Formula & Symmetry & Case & Functional & WF [eV] \\
\hline
ReMnCo2 & Ama2, #40 & (110)-oriented surface & ML-DFT (PBEsol) & 4.79 \\